# Learned estimates of DFT results

With ML-r²SCAN, we obtain for V2Ga5 on ZnO(000-1) an interface energy E_int of 0.56 J/m^2.
With ML-r²SCAN, we obtain for Zr3Cu4Si2 on O-terminated diamond(111) an interface energy E_int of -5.67 J/m^2.
Calculations on the YIn₃/AlN (101̄0) metal-semiconductor junction with ML-r²SCAN yield an interface energy E_int of 1.53 J/m^2.
Calculations on Pt3Zn on In2AsP(110) with ML-r²SCAN yield an interface energy E_int of 0.15 J/m^2.
Calculations on the Co₂Si/Cd₂SeTe (001) metal-semiconductor junction with ML-r²SCAN yield an interface energy E_int of 1.55 J/m^2.
With ML-r²SCAN, we obtain for the ScB₁₂/InAs (110) metal-semiconductor junction an interface energy E_int of 1.67 J/m^2.
Calculations on the ErPt₂/ZnS (001) metal-semiconductor junction with ML-r²SCAN yield an interface energy E_int of -0.01 J/m^2.
With ML-r²SCAN, we obtain for the LaPd₃/GaAs (100) metal-semiconductor junction an interface energy E_int of 0.04 J/m^2.
Calculations on the Rh₂Ge/InAlP₂ (001) metal-semiconductor junction with ML-r²SCAN yield an interface energy E_int of 0.46 J/m^2.
Calculations on the Nb₃Ga/CdTe (110) metal-semiconductor junction with ML-r²SCAN yield an interface energy E_int of 0.83 J/m^2.
Calculations on the Mo₃Ge/F-terminated diamond (111) metal-semiconductor junction with ML-r²SCAN yield an interface energy E_int of -3.33 J/m^2.
With ML-r²SCAN, we obtain for the VNi₂Ga/InAlP₂ (110) metal-semiconductor junction an interface energy E_int of 0.50 J/m^2.
With ML-r²SCAN, we obtain for the WN/InGaAs₂ (001) metal-semiconductor junction an interface energy E_int of -0.84 J/m^2.
Calculations on AuGa on GaAs(001) with ML-r²SCAN yield an interface energy E_int of 0.77 J/m^2.
With ML-r²SCAN, we obtain for the CoZn₁₃/CdS (0001) metal-semiconductor junction an interface energy E_int of 0.31 J/m^2.
Calculations on the TiNi₂Ga/InGaAs₂ (001) metal-semiconductor junction with ML-r²SCAN yield an interface energy E_int of 0.72 J/m^2.